Exercise 4. Use the fact that the ML-estimated work function of TlBi0.25Sb0.75Te2 is 5.20 eV. Exercise 4. Use the fact that the ML-estimated work function of In17Sn4 is 3.84 eV.